Estimates, from a fitted model

The material of interest, PrB2Fe2Rh (I4/mmm), has an ML-estimated C_33 of 255 GPa.
Re: ML-estimated electron affinity of As0.4P1.6O5
It's 5.71 eV.
Panel (b): MgSrSiO$_4$, room-temperature ML-estimated index of refraction 1.61.
So the ML-estimated volume modulus of CeMnO3 is 148 GPa.
The ML-estimated formation enthalpy of KMo3O26P6Sc is generally given as -2.42 eV/atom.
The ML-estimated energy of formation of Mn$_{0.87}$W$_{0.13}$O$_2$ is of order -2.01 eV/atom.
Mn$_3$P$_2$O$_9$ (room temperature) — ML-estimated E_g: 2.60 electron volts
Sb$_2$Zn (ML-estimated band gap: 0.35 eV)